Estimated by a model fitted to DFT

- α-Al2O3 [R-3c], Nb on Al's site next to interstitial H: ML-predicted HSE (remark: shallow levels aren't counted) transition level above valence band (0/-1) 6.12 eV
- monoclinic ZnGaInO₄ [P2/m, #10], germanium–silver complex (GeGa–AgGa), an ordered alloy: estimated HSE binding energy (positive if they attract) (Ag_Ga(-1) + Ge_Ga(+1) → Ag_Ga–Ge_Ga(0)) 0.55 eV
- GaN [P63mc], Ru migration by the interstitial mechanism, wurtzite, charge +4: ML-estimated HSE migration barrier 2.27 eV
- polar orthorhombic HfO₂ [Pca2₁, #29], tantalum–iron complex (TaHf–FeHf): estimated HSE (remark: shallow levels aren't counted) transition level above valence band (-2/-3) 5.46 eV